Estimates for ideal, clean interfaces

At the surrogate r²SCAN+rVV10 level, I41md NbP(103) on P42/mnm TaO2(110) shows a work of separation (WoS) of 1.29 J m-2.

According to surrogate r²SCAN+rVV10, TiS2(0001) (P-3m1) with a K2Se(111) (Fm-3m) overlayer has a work of separation (WoS) of 0.36 J m-2.

According to surrogate r²SCAN+rVV10, Al(111) (Fm-3m) with a Nb21S8(110) (I4/m) overlayer has a work of separation (WoS) of 3.72 J m-2.

At the surrogate r²SCAN+rVV10 level, Cr(100) (Im-3m) with an Au(100) (Fm-3m) overlayer shows a work of separation (WoS) of 4.24 J m-2.